Machine-learning estimates for known or invented materials (not calculations).

Crystal, Symmetry, Method, Spin-splitting strength α in the conduction band [eV Å]
C₁₆H₁₃Cu₃S, P1̄, ML-r2SCAN+SOC, 0.0000
FrRbCd2Sb2, P-3m1, ML-r2SCAN+SOC, 0.0000
Ca₇HgO₁₆Sr₈, Fmmm, ML-r2SCAN+SOC, 0.0000
B₃F₄H₃O₃, C2/c, ML-r2SCAN+SOC, 0.0000
BeCl₃K, Pm3̄, ML-r2SCAN+SOC, 0.0000
Eu3SnI8, R-3m, ML-r2SCAN+SOC, 0.0000
Cu2MgSnTe4, P212121, ML-r2SCAN+SOC, 0.3831
AgCoS₂, P3̄m1, ML-r2SCAN+SOC, 0.0000
C₁₂H₁₄AgF₆N₆P, C2/c, ML-r2SCAN+SOC, 0.0000
C₂₀H₁₂CuN₂O₄, C2/c, ML-r2SCAN+SOC, 0.0000
Cs₂HfS₂Se, Cmcm, ML-r2SCAN+SOC, 0.0000
As₂Be₂KPSr₂, R3̄m, ML-r2SCAN+SOC, 0.0000
Ga4C7, P21/c, ML-r2SCAN+SOC, 0.0000
RbS2AtO8, P-4m2, ML-r2SCAN+SOC, 0.2610
MgAl2C2, P3m1, ML-r2SCAN+SOC, 0.0107
As₂CdNa₄, R3̄m, ML-r2SCAN+SOC, 0.0000